- Ir (110)/1L-SnSe2 junction: ML-r2SCAN+rVV10 unrelaxed W_sep 4.90 J m⁻²
- AuIn2 (111)/1L-BiOI junction: ML-r2SCAN+rVV10 unrelaxed W_sep 0.30 J m⁻²
- CoSi2 (110)/1L-Bi2Se3 junction: ML-r2SCAN+rVV10 unrelaxed W_sep 1.50 J m⁻²
- Sb (01-12)/1L-h-BN junction: ML-r2SCAN+rVV10 unrelaxed W_sep 0.29 J m⁻²
- Pt (100)/1L-BiOI junction: ML-r2SCAN+rVV10 unrelaxed W_sep 0.97 J m⁻²
- Al (111)/1L-BiOCl junction: ML-r2SCAN+rVV10 unrelaxed W_sep 0.26 J m⁻²
- Ti3C2Cl2/1L-Sb2Te3 junction: ML-r2SCAN+rVV10 unrelaxed W_sep 0.22 J m⁻²
- Au (110)/1L-α-In2Se3 (octahedral In down) junction: ML-r2SCAN+rVV10 unrelaxed W_sep 0.87 J m⁻²
- Ti3C2Cl2/1L-ZrSe3 junction: ML-r2SCAN+rVV10 unrelaxed W_sep 0.29 J m⁻²
- NiAl (110)/1L-HfS2 junction: ML-r2SCAN+rVV10 unrelaxed W_sep 0.57 J m⁻²
- NbSe2/1L-WSSe (Se side down) junction: ML-r2SCAN+rVV10 unrelaxed W_sep 0.32 J m⁻²
- Cd (10-10)/1L-MoS2 junction: ML-r2SCAN+rVV10 unrelaxed W_sep 0.44 J m⁻²
- Hf (10-10)/1L-BiOI junction: ML-r2SCAN+rVV10 unrelaxed W_sep 1.11 J m⁻²
- In (001)/1L-MoSSe (S side down) junction: ML-r2SCAN+rVV10 unrelaxed W_sep 0.45 J m⁻²
- VN (100)/1L-MoS2 junction: ML-r2SCAN+rVV10 unrelaxed W_sep 0.68 J m⁻²
- monolayer Bi2Te3 on NiTe2: ML-r2SCAN+rVV10 unrelaxed W_sep 0.29 J m⁻²
- NiTe2/1L-MoSSe (Se side down) junction: ML-r2SCAN+rVV10 unrelaxed W_sep 0.30 J m⁻²
- Tl (0001)/1L-MoTe2 junction: ML-r2SCAN+rVV10 unrelaxed W_sep 0.48 J m⁻²
- Ga (010)/1L-TiS3 junction: ML-r2SCAN+rVV10 unrelaxed W_sep 1.04 J m⁻²
- Au (110)/1L-MoSSe (Se side down) junction: ML-r2SCAN+rVV10 unrelaxed W_sep 0.79 J m⁻²
- graphite/1L-SnO junction: ML-r2SCAN+rVV10 unrelaxed W_sep 0.22 J m⁻²
- CoSi2 (111)/1L-BiOCl junction: ML-r2SCAN+rVV10 unrelaxed W_sep 0.26 J m⁻²
- As (01-12)/1L-MoSi2N4 junction: ML-r2SCAN+rVV10 unrelaxed W_sep 0.32 J m⁻²
- monolayer SnS2 on Ru(11-20): ML-r2SCAN+rVV10 unrelaxed W_sep 7.41 J m⁻²